Estimates, from a fitted model

Columns: ML-estimated band gap [eV]; ML-estimated thermal conductivity [W m⁻¹ K⁻¹]; ML-estimated Debye temperature Θ_D [kelvin]
Sr3Cu2(ClO2)2: 1.45 3.05 351
monoclinic Bi2NiO4 (C2/m, monoclinic): 2.48 1.95 251
NaGaS2: 3.55 3.50 265
In8S1.2Te13.8: 0.97 0.57 159
Cs6LaN9O27: 4.43 0.94 189
Rb2Mn(SeO3)2: 4.11 1.32 280
TlO: 1.43 1.95 164
BeP2: 1.70 37.9 675
Ag0.99Li0.01GaSe2: 1.78 0.93 201
Rb2KErCl6: 6.69 0.99 180
RbLaPbSe4: 1.48 0.67 151
AuAsO4: 2.69 7.0 201
RbInSe3O8: 4.49 1.53 241
EuGa2O4: 2.70 4.13 374
K0.96Na0.04NbTe2O7: 3.69 1.22 295
B2PAs: 1.96 229 761